Properties predicted by machine learning for possibly hypothetical materials (not simulated directly):

1. Mn2Al9 (space group I4/mcm): ML-r2SCAN shear modulus 59 GPa